ML estimates for possibly hypothetical materials (not calculations).

compound & space group & method & formation energy per atom [eV atom⁻¹] \\
\hline
Al$_3$Ag$_4$La$_2$ & Fmmm & ML-r²SCAN & -0.35 \\
ZrAu2Al2 & P4/nmm & ML-r²SCAN & -0.56 \\
AgGe$_2$SiAs$_4$ & Fmm2 & ML-r²SCAN & 0.03 \\
ZnNi$_2$Li & Pnma & ML-r²SCAN & -0.09 \\
SrLa3Al4O12 & P4/mmm & ML-PBEsol & -3.24 \\
Pt$_5$AlSi & P4/mmm & ML-r²SCAN & -0.77 \\
Zr$_3$Ba$_2$N & P4/mmm & ML-r²SCAN & -0.41 \\
Rh$_5$Ca$_2$O$_9$ & I4/mmm & ML-r²SCAN & -1.45 \\